Rough figures, taken from calculations and perturbed at random

When a complex of a nitrogen-for-oxygen substitution and a niobium-for-zirconium substitution in monoclinic zirconia is calculated with approximate HSE06 (remark: N_O–Nb_Zr(+6) may not be converged; N_O–Nb_Zr(+5) may not be converged), the (+5/+6) charge transition level above the VBM is 0.55 eV.